A fitted model's guesses (not first-principles results):

With ML-r²SCAN, we obtain for Mo3O8(OH)2 in P-1 (remark: without LO-TO splitting) a highest optical phonon frequency at Γ of 3615 cm-1.